Values estimated by a neural network:

TaCo₆Zn₅ (Cmmm) / ML-r²SCAN / interband imaginary permittivity ε″ at 2 eV 23.9
ZrScMnP₂Pt₉ (P2₁2₁2₁) / ML-r²SCAN / interband imaginary permittivity ε″ at 2 eV 27.3
Ba2Cu3As4 (Ibam) / ML-r²SCAN / interband imaginary permittivity ε″ at 2 eV 12.6
MgBa₅Se (P4/mmm) / ML-r²SCAN / interband imaginary permittivity ε″ at 2 eV 6.8
W₂Ni₃Pt₄ (C2/m) / ML-r²SCAN / interband imaginary permittivity ε″ at 2 eV 37.0
VCrCuSi (C2/m) / ML-r²SCAN / interband imaginary permittivity ε″ at 2 eV 24.7
Y₂CoGe (Amm2) / ML-r²SCAN / interband imaginary permittivity ε″ at 2 eV 17.1
BaRhSn4 (F-43m) / ML-r²SCAN / interband imaginary permittivity ε″ at 2 eV 22.0
Hf3TiTe9Se2 (I-4m2) / ML-r²SCAN / interband imaginary permittivity ε″ at 2 eV 10.6
Y3S3Rh9Si2 (I4mm) / ML-r²SCAN / interband imaginary permittivity ε″ at 2 eV 21.3
Sr₁₂As₄N₃Te (Im3̄m) / ML-r2SCAN+rVV10 / interband imaginary permittivity ε″ at 2 eV 1.46
Al23Zn5Ir14 (Cmcm) / ML-r²SCAN / interband imaginary permittivity ε″ at 2 eV 14.2
CaMnCoC₂ (I4̄m2) / ML-r²SCAN / interband imaginary permittivity ε″ at 2 eV 12.6
La₂Cu₂Al (Cmmm) / ML-r²SCAN / interband imaginary permittivity ε″ at 2 eV 17.9
ZrPt₃Ge₂ (Cm) / ML-r²SCAN / interband imaginary permittivity ε″ at 2 eV 22.9
Sc2AlIr2 (Immm) / ML-r²SCAN / interband imaginary permittivity ε″ at 2 eV 13.0
SrCa₁₂Ni₆ (Im3̄) / ML-r²SCAN / interband imaginary permittivity ε″ at 2 eV 11.2
Ba₃Sr₂CaSi₆Ir₆ (Cm) / ML-r²SCAN / interband imaginary permittivity ε″ at 2 eV 11.5
TaZn3In4GePt (Imm2) / ML-r²SCAN / interband imaginary permittivity ε″ at 2 eV 30.1
CaYHf₂N₄ (C2/m) / ML-r²SCAN / interband imaginary permittivity ε″ at 2 eV 0.338
NiInGe₃ (P6₃/mmc) / ML-r²SCAN / interband imaginary permittivity ε″ at 2 eV 31.0
Li4Mg3Sc9Ru8 (R3m) / ML-r²SCAN / interband imaginary permittivity ε″ at 2 eV 20.4
AuSb₂Se (Pmmm) / ML-r²SCAN / interband imaginary permittivity ε″ at 2 eV 23.5
CrMn₂Ag (P4/mmm) / ML-r²SCAN / interband imaginary permittivity ε″ at 2 eV 15.4
BaZrAlGe2 (I-4m2) / ML-r²SCAN / interband imaginary permittivity ε″ at 2 eV 15.0
YNiFe₂Zn (Imm2) / ML-r²SCAN / interband imaginary permittivity ε″ at 2 eV 19.8
Y₃TiIn₃Ge₂ (P6̄2m) / ML-r²SCAN / interband imaginary permittivity ε″ at 2 eV 20.7
Sc₄NbRh₅ (P4/mmm) / ML-r²SCAN / interband imaginary permittivity ε″ at 2 eV 11.3
Ba₂Pt₄Al₃Ge (P1) / ML-r²SCAN / interband imaginary permittivity ε″ at 2 eV 14.4
Ge₄SiSb₂ (I4/mcm) / ML-r²SCAN / interband imaginary permittivity ε″ at 2 eV 20.8
Y₂NiGa₃ (Fmmm) / ML-r²SCAN / interband imaginary permittivity ε″ at 2 eV 11.6
ErVSn₃Pd (P6̄2m) / ML-r²SCAN / interband imaginary permittivity ε″ at 2 eV 25.1